Surrogate-model predictions (not calculations).

Calculations on glassy (ZrO₂)₀.₉₄₇(P₂O₅)₀.₀₅₃ with ML-r²SCAN+rVV10 (remark: a learned potential made the glass) yield a formation energy of -3.54 eV/atom.
Calculations on Sr₃Mg₁₀In₂Sn₄Au₅ (Immm, orthorhombic) with ML-DFT-r2SCAN (remark: without LO-TO splitting) yield a highest zone-center phonon of 263 cm⁻¹.
Calculations on AgTe₂ (Pnma, orthorhombic) with ML-DFT-PBEsol yield a shear modulus of 16.7 GPa.
Calculations on a chalcopyrite CuAlTe₂(001)/rhombohedral InSe(0001) stack, lattice match 2 with ML-r²SCAN+rVV10 with HSE06 band edges yield a valence offset (film less substrate) of -0.36 eV.